Machine-learning estimates, not calculations

{"compound": "cubic Nb3Sn(100) on top of L12 ScRh3(100)", "method": "surrogate r2SCAN+rVV10", "work of separation [J/m²]": 5.35}